However they are worded, all statements below give machine-learned estimates of the named method's results, not calculations or measurements. Some random noise has been added.

For the binding energy (drop in energy from two distant neutral defects to one neutral pair) for a single Al interstitial next to one Re atom in place of a host Si atom in SiGe (F-43m), the ML-estimated HSE06 value is 2.7 eV.
For the interstitial binding energy (relative to the existing neutral cluster and a distant neutral interstitial, positive if bound) of the Ti_i defect added to a vacancy whose nearest neighbours include one B in Si (Fd-3m), ML-estimated HSE06 yields 3.9 eV.
The table lists the ML-estimated r2SCAN segregation energy (best interface site versus semiconductor bulk, negative values favour pile-up) for substitutional Se on the Si site in the interfacial region of Sb/Si(110) (remark: an idealized interface) as about -1.6 eV.
For an interstitial Al atom at the interface that Si(001) forms with Mo (remark: an idealized interface), ML-estimated r2SCAN gives the segregation energy (best interface site versus semiconductor bulk, negative values favour pile-up) as about -2.0 eV.
The binding energy that ML-estimated HSE06 assigns to the V_Ca defect next to As occupying one F site in CaF2 (Fm-3m) (remark: all defects neutral) is 7.3 eV.
Property: neutral-state binding energy; system: the nearest-neighbour configuration of the Re-on-Si substitution and a vacant Si site in SiC (F-43m); ML-estimated HSE06 value: 1.9 eV.
Result for a single Co interstitial at the interface that Si(001) forms with W (bcc) (remark: an idealized interface), ML-estimated r2SCAN level, segregation energy (best interface site versus semiconductor bulk, negative values favour pile-up): about -2.2 eV.
When substitutional Sn on the Si site with Te on the C sublattice as its nearest neighbour in 4H-SiC is treated with ML-estimated HSE06, the binding energy (separated minus paired, all defects neutral) is about 0.1 eV.
The ML-estimated r2SCAN value of the segregation energy for one Li atom in an interstitial position at the interface of CaGe on Si(110) (remark: an idealized interface) is -0.53 eV.
At the ML-estimated r2SCAN level, the segregation energy (energy change on moving the dopant from inside the semiconductor to its most stable interface site) for Bi occupying one Si site at the boundary between Si(111) and a film of MoAl5 (relaxed from COD 1522874) (remark: an idealized interface) is -0.8 eV.
We consider the C interstitial sitting between the NiSi2 film and the Ge(111) surface (remark: an idealized interface), for which the ML-estimated r2SCAN segregation energy per atom (most stable interface position minus a position inside the semiconductor) is about -1.47 eV.
Checked the ML-estimated r2SCAN segregation energy (final minus initial energy as the dopant leaves the semiconductor interior for the best interface site) for the Pt interstitial placed at the Y2In-on-Si(111) interface (remark: an idealized interface) and got -3.35 eV.
In ML-estimated r2SCAN, the interfacial segregation energy (energy at the preferred interface site, taking the semiconductor interior as zero) associated with a single N interstitial placed at the Pd-on-Ge(001) interface (remark: an idealized interface) is about -1.4 eV.
For C at an interstitial site at the Ge(111) face beneath a layer of Ta2C (remark: an idealized interface), the interface segregation energy (referenced to the dopant inside the semiconductor, negative if the best interface site attracts it) at the ML-estimated r2SCAN level of theory is about -3.3 eV.
The ML-estimated HSE06 number for the neutral-state binding energy of a pair of adjacent defects in Si (Fd-3m) comprising Br substituting for Si and Be occupying one Si site is about 2.4 eV.
The work of adhesion (energy per area to part the interface into relaxed surfaces, leaving the impurity where the energy is lower) obtained with ML-estimated r2SCAN+rVV10 for Sn(100) in contact with rutile-type SnO2(101) across an interface containing C impurities at 6.4e14 cm⁻² (remark: this method failed a lab check: a work of adhesion's change between two substrates) is 0.3 J/m2.
